Neural-network predictions for materials that may not exist (not first-principles results).

Pd3Zn2 in P4/mmm was studied in ML-PBEsol, where its crystal density equals 11 g/cm^3.